Machine-learning estimates for known or invented materials.

We ran ML-r2SCAN meta-GGA on a single Ag ↔ Hg site swap in tetragonal Ag<sub>2</sub>HgSnS<sub>4</sub> [I-42m, No. 121] (charge: 0) and found that its energy to exchange two nearby atoms is 0.15 eV.
We ran ML-r2SCAN meta-GGA on a single N ↔ H site swap in monoclinic C<sub>14</sub>H<sub>8</sub>N<sub>2</sub> [C2/c, No. 15] (charge: 0) and found that its energy to exchange two nearby atoms is 0.25 eV.
When a single La ↔ Zn site swap in monoclinic La<sub>10</sub>Zn<sub>6</sub>O<sub>21</sub> [P2<sub>1</sub>, No. 4] (charge: 0) is calculated with ML-r2SCAN meta-GGA, the energy to exchange two nearby atoms is 1.78 eV.
We ran ML-r2SCAN meta-GGA on a single Hf ↔ Nb site swap in tetragonal Y<sub>5</sub>HfNbGe<sub>5</sub> [P4/nmm, No. 129] (charge: 0) and found that its energy to exchange two nearby atoms is 0.00 eV.
We ran ML-r2SCAN meta-GGA on a single P ↔ Rh site swap in orthorhombic Sr<sub>3</sub>Rh<sub>4</sub>P<sub>4</sub> [Immm, No. 71] (charge: 0) and found that its energy to exchange two nearby atoms is 1.86 eV.
We ran ML-r2SCAN meta-GGA on a single Ti ↔ Ga site swap in trigonal Ti<sub>2</sub>Ga<sub>2</sub>N [P-3m1, No. 164] (charge: 0) and found that its energy to exchange two nearby atoms is 2.51 eV.
When a single Ge ↔ Ru site swap in orthorhombic Sr<sub>2</sub>Ru<sub>3</sub>Ge<sub>5</sub> [Ibam, No. 72] (charge: 0) is calculated with ML-r2SCAN meta-GGA, the energy to exchange two nearby atoms is 2.07 eV.
When a single In ↔ Cu site swap in rhombohedral CuIn<sub>15</sub>O<sub>24</sub> [R-3, No. 148] (charge: 0) is calculated with ML-r2SCAN meta-GGA, the energy to exchange two nearby atoms is 0.48 eV.
We ran ML-r2SCAN meta-GGA on a single Co ↔ Ru site swap in hexagonal CoRu<sub>7</sub> [P-6m2, No. 187] (charge: 0) and found that its energy to exchange two nearby atoms is -0.21 eV.
We ran ML-r²SCAN+rVV10 on a single Te ↔ Cd site swap in hexagonal cadmium telluride [P6<sub>3</sub>mc, No. 186] (charge: 0) and found that its energy to exchange two nearby atoms is 4.25 eV.
We ran ML-r2SCAN meta-GGA on a single Mn ↔ Si site swap in hexagonal Nb<sub>2</sub>Mn<sub>3</sub>Si [P6<sub>3</sub>/mmc, No. 194] (charge: 0) and found that its energy to exchange two nearby atoms is 1.10 eV.
We ran ML-r2SCAN meta-GGA on a single B ↔ O site swap in cubic Ta<sub>4</sub>B<sub>3</sub>O [Pm-3m, No. 221] (charge: 0) and found that its energy to exchange two nearby atoms is 0.32 eV.
When a single As ↔ Os site swap in trigonal ordered Ba<sub>0.75</sub>Sr<sub>0.25</sub>As<sub>3</sub>Os<sub>5</sub> [P-31m, No. 162] (charge: 0) is calculated with ML-r2SCAN meta-GGA, the energy to exchange two nearby atoms is 2.41 eV.
When a single Tb ↔ Zr site swap in orthorhombic Tb<sub>2</sub>ZrSe<sub>5</sub> [Pnma, No. 62] (charge: 0) is calculated with ML-r²SCAN+rVV10, the energy to exchange two nearby atoms is 1.10 eV.
When a single Au ↔ Pd site swap in tetragonal PdAg<sub>5</sub>Au<sub>4</sub> [P4/mmm, No. 123] (charge: 0) is calculated with ML-r2SCAN meta-GGA, the energy to exchange two nearby atoms is 0.00 eV.
When a single Mn ↔ Ti site swap in cubic Ti<sub>4</sub>Mn<sub>2</sub>Sc [Fd-3m, No. 227] (charge: 0) is calculated with ML-r2SCAN meta-GGA, the energy to exchange two nearby atoms is 0.24 eV.